Machine-learning estimates, not calculations

{"formula": "wurtzite AlN", "case": "nearest-neighbour configuration of substitutional Ti on the Al site and interstitial K", "xc": "ML-estimated HSE06", "remark": "shallow levels aren't counted", "E_C − ε(0/-1) [eV]": 0.04}
{"formula": "bixbyite Y2O3", "case": "C_O substitutional defect and a single Be interstitial on neighbouring sites", "xc": "surrogate HSE06", "remark": "shallow levels aren't counted", "transition level below conduction band (+6/+4) [eV]": 3.46}